Surrogate-model predictions

surrogate r2SCAN+rVV10 run on Sn(100) on MgB-ended MgB2(10−14) (aluminium diboride structure) (remark: this method has passed no lab check, and failed one on pairs that react) finished: work of separation W_sep = 1.5 J m⁻²
surrogate r2SCAN+rVV10 run on Pm-3m TiRe(110) on P3221 SiO2(10-10) (remark: this method failed a lab check: work of separation) finished: work of separation W_sep = 3.4 J m⁻²
surrogate r2SCAN+rVV10 run on Al(001)–wolframite-structured InTaO4(010) interface (remark: this method failed a lab check: a work of adhesion's change between two substrates) finished: work of separation W_sep = 1.7 J m⁻²
surrogate r2SCAN+rVV10 run on Au(001)–B-ended aluminium diboride-structured AlB2(0001) interface (remark: this method has passed no lab check, and failed one on pairs that react) finished: work of separation W_sep = 2.1 J m⁻²
surrogate r2SCAN+rVV10 run on P-3m1 Zr5Te6(10-10) on Fm-3m Ca(111) finished: work of separation W_sep = 1.5 J m⁻²
surrogate r2SCAN+rVV10 run on P63/mmc Ru(0001) on Cmcm TiSi2(021) finished: work of separation W_sep = 4.3 J m⁻²
surrogate r2SCAN+rVV10 run on cubic K2PtCl6(111) on top of cubic Rb2Te(111) finished: work of separation W_sep = 0.3 J m⁻²
surrogate r2SCAN+rVV10 run on tetragonal TeO2(101) on top of rhombohedral Fe2O3(0001) finished: work of separation W_sep = 1.2 J m⁻²
surrogate r2SCAN+rVV10 run on hexagonal Mg(0001) on top of cubic BaSe(100) (remark: this method failed a lab check: work of separation) finished: work of separation W_sep = 0.4 J m⁻²
surrogate r2SCAN+rVV10 run on Cmcm YGe3(010) on Cmmm BiTi8O7(010) finished: work of separation W_sep = 2 J m⁻²
surrogate r2SCAN+rVV10 run on orthorhombic ScGe(010) on top of cubic InSb(110) (remark: this method failed a lab check: work of separation) finished: work of separation W_sep = 1 J m⁻²
surrogate r2SCAN+rVV10 run on cubic LaPt2(110) on top of hexagonal Ti2InN(0001) finished: work of separation W_sep = 4.1 J m⁻²
surrogate r2SCAN+rVV10 run on rhombohedral CaCO3(0001) on top of rhombohedral RbLaS2(0001) finished: work of separation W_sep = 0.3 J m⁻²
surrogate r2SCAN+rVV10 run on K(110)–spinel-structured ZnAl2O4(001) interface (remark: this method failed a lab check: a work of adhesion's change between two substrates) finished: work of separation W_sep = 0.9 J m⁻²
surrogate r2SCAN+rVV10 run on cubic CoSi2(111) on top of scheelite-type CaZnF4(112) (remark: this method failed a lab check: work of separation) finished: work of separation W_sep = 1.1 J m⁻²
surrogate r2SCAN+rVV10 run on I4/m Ta4N5(100) on Pm-3m BaSnO3(100) (remark: this method failed a lab check: work of separation) finished: work of separation W_sep = 2.8 J m⁻²
surrogate r2SCAN+rVV10 run on cubic TbHg(110) on top of monoclinic Nb6C5(11-1) finished: work of separation W_sep = 2.9 J m⁻²
surrogate r2SCAN+rVV10 run on C15 YPt2(111) on top of cubic YIr2(111) finished: work of separation W_sep = 4.8 J m⁻²
surrogate r2SCAN+rVV10 run on trigonal GeO2(10-10) on top of tetragonal KAgO(101) finished: work of separation W_sep = 1 J m⁻²
surrogate r2SCAN+rVV10 run on tetragonal CoSn2(101) on top of bcc Mo(100) finished: work of separation W_sep = 3.6 J m⁻²
surrogate r2SCAN+rVV10 run on orthorhombic Mo2C(111) on top of tetragonal MoSi2(001) finished: work of separation W_sep = 4.1 J m⁻²
surrogate r2SCAN+rVV10 run on hexagonal Ho(0001) on top of hexagonal WC(10-11) finished: work of separation W_sep = 3.8 J m⁻²
surrogate r2SCAN+rVV10 run on P6/mmm TiB2(10-12) on Fd-3m MgSc2S4(110) (remark: this method failed a lab check: work of separation) finished: work of separation W_sep = 1.7 J m⁻²
surrogate r2SCAN+rVV10 run on rhombohedral BaSiF6(11-20) on top of orthorhombic KO(010) finished: work of separation W_sep = 0.4 J m⁻²